{"compound": "Ba5Ge2Si", "space_group": "No. 187", "method": "ML-r²SCAN", "solar absorptance α_s (opaque) [%]": 57.5}
{"compound": "VOsTe4", "space_group": "No. 31", "method": "ML-r²SCAN+rVV10", "theoretical density [g/cm3]": 8.28}
{"compound": "Ra2Sr3EuI6F6", "space_group": "No. 3", "method": "ML-r²SCAN+rVV10", "electron density-of-states effective mass [m0]": 0.39}
{"compound": "HgZnSe2", "space_group": "R3m", "method": "ML-r²SCAN+rVV10 shifted to the HSE06 gap", "n(589 nm)": 2.96}
{"compound": "Cu2MgNi3O8", "space_group": "No. 212", "method": "ML-r²SCAN+U", "longitudinal wave velocity [km s⁻¹]": 7.04}
{"compound": "NaZnBeF5", "space_group": "C2/c", "method": "ML-r²SCAN", "electron density-of-states effective mass [m0]": 0.60}
{"compound": "(100)-oriented K3POS3 surface", "space_group": "No. 36", "method": "ML-r²SCAN", "E − E_VBM of occupied surface states [eV]": 0.187}
{"compound": "C8SeS3", "space_group": "No. 1", "method": "ML-HSE", "real part of the refractive index": 2.32}